These calculated values have been blurred a little, so none is exact

With approximate HSE06, we obtain for a complex of one Sn atom in place of a host In atom and O at an interstitial site at nearest-neighbour separation in bixbyite In2O3 a binding energy (positive if they attract) (Fermi level at the host's own trapped hole's level) of -1.3 eV. With approximate r2SCAN, we obtain for C on interstitial sites, q = +4 in HfO2 (monoclinic) a migration barrier (along [0 0 1]) of 1.46 eV. Calculations on C on O's site next to C on O's site in α-quartz SiO2 with approximate HSE06 yield a stabilization energy of the pair in C_O(0) + C_O(0) → C_O–C_O(0) of 5.2 eV. Calculations on Zn on interstitial sites in charge state +2 in AlN (wurtzite) with approximate r2SCAN yield a kinetic barrier to long-range diffusion (within the (0 0 1) plane) of 0.64 eV. With approximate HSE06, we obtain for C on the O site paired with C on the O site in β-Ga2O3 a CBM-referenced depth of ε(+1/-1) of 0.82 eV. Calculations on As on N's site next to Sn on Ga's site in hexagonal GaN with approximate HSE06 yield a binding energy with pair and constituents neutral of -0.11 eV. With approximate HSE06, we obtain for a complex of a C_B substitution and an O_N substitution in cubic BN a binding energy for all-neutral constituents of 3.1 eV. Calculations on interstitial hydrogen beside fluorine replacing an oxygen atom in zircon-type HfSiO4 with approximate HSE06 (remark: some electrons of F_O–H_i(-4) may be the host's own; the host may rearrange around F_O(-1)) yield an energy gain upon F_O(-1) + H_i(-1) + 2 e⁻ → F_O–H_i(-4) of 0.43 eV. Calculations on the B_Si-Hf_Si pair in β-Si3N4 with approximate HSE06 yield a defect-pair binding energy for B_Si(-1) + Hf_Si(0) → B_Si–Hf_Si(-1) of 0.37 eV. Calculations on the Y_Al substitutional defect in the first coordination shell of one Y atom in place of a host Al atom in corundum (Al2O3) with approximate HSE06 yield a transition level above valence band (+2/+1) of 0.08 eV. Calculations on a nearest-neighbor pair of a vacant Si site and N at a C site in 4H-SiC (P63mc) with approximate HSE06 (remark: N_C–v_Si can rearrange into a lower defect) yield an energy of the +1/0 transition below the conduction band bottom of 3.39 eV. Calculations on the interstitial Ti atom with charge 0 in Si (Fd-3m) (diamond-cubic, unpaired electrons: 2) with approximate r2SCAN yield an activation energy for migration (in all three dimensions) of 2.03 eV.